Surrogate-model predictions

diamond-cubic C, diffusion of carbon-site cadmium via carbon vacancies, charge state +1
functional: surrogate DFT-HSE06
migration barrier: 8.18 eV

Si, tin interstitial migration, charge state +1
functional: ML-DFT-HSE06
migration barrier: 1.21 eV

OZn, chromium interstitial migration, charge state +1
functional: surrogate DFT-HSE06
migration barrier: 0.83 eV

bixbyite In2O3, tin interstitial migration, charge state +2
functional: ML-DFT-HSE06
migration barrier: 1.45 eV

GaP, nitrogen interstitial migration, charge state +1
functional: ML-estimated DFT-HSE06
migration barrier: 1.59 eV

ZrO2 in P42/nmc, Si migration by the vacancy mechanism, tetragonal, on Zr's site, paired with a vacancy of Zr, charge -4
functional: ML-estimated DFT-r2SCAN
migration barrier: 3.23 eV

CdTe in F-43m, Cr migration by the interstitial mechanism, zinc-blende, charge +1
functional: estimated DFT-r2SCAN
migration barrier: 0.46 eV

4H-CSi, tin interstitial migration, charge state +4
functional: ML-estimated DFT-HSE06
migration barrier: 3.7 eV

Ge, diffusion of germanium-site ruthenium via germanium vacancies, charge state 0
functional: ML-DFT-HSE06
migration barrier: 1.58 eV

Al2O3 in R-3c, As migration by the interstitial mechanism, corundum, charge +3
functional: ML-estimated DFT-r2SCAN
migration barrier: 2.94 eV

InP, platinum interstitial migration, charge state +2
functional: surrogate DFT-r2SCAN
migration barrier: 1.05 eV

LaAlO3 in R-3c, Sn migration by the interstitial mechanism, rhombohedral, charge 0
functional: ML-estimated DFT-r2SCAN
migration barrier: 1 eV

wurtzite BeO, hafnium interstitial migration, charge state +4
functional: surrogate DFT-r2SCAN
migration barrier: 2.8 eV

hexagonal La2O3, diffusion of oxygen-site carbon via oxygen vacancies, charge state +2
functional: surrogate DFT-r2SCAN
migration barrier: 1.02 eV

bixbyite O3Sc2, diffusion of scandium-site molybdenum via scandium vacancies, charge state 0
functional: ML-estimated DFT-HSE06
migration barrier: 3.02 eV

rutile O2Sn, chromium interstitial migration, charge state +1
functional: ML-predicted DFT-HSE06
migration barrier: 0.34 eV

cuprite Cu2O, titanium interstitial migration, charge state +4
functional: estimated DFT-r2SCAN
migration barrier: 0.83 eV

tetragonal OSn, hafnium interstitial migration, charge state 0
functional: estimated DFT-r2SCAN
migration barrier: 1.22 eV

orthorhombic F3Y, diffusion of fluorine-site tellurium via fluorine vacancies, charge state +2
functional: surrogate DFT-r2SCAN
migration barrier: 1.82 eV

WC-type NTa, diffusion of nitrogen-site indium via nitrogen vacancies
functional: estimated DFT-r2SCAN
migration barrier: 5.23 eV

ordered zinc-blende Si0.5Ge0.5, phosphorus interstitial migration, charge state 0
functional: ML-estimated DFT-r2SCAN
migration barrier: 0.66 eV

anatase O2Ti, vanadium interstitial migration, charge state +3
functional: surrogate DFT-HSE06
migration barrier: 1.29 eV

bixbyite O3Y2, vanadium interstitial migration, charge state +5
functional: ML-DFT-HSE06
migration barrier: 1.85 eV

zinc-blende AsB, vanadium interstitial migration, charge state +2
functional: ML-predicted DFT-r2SCAN
migration barrier: 2.05 eV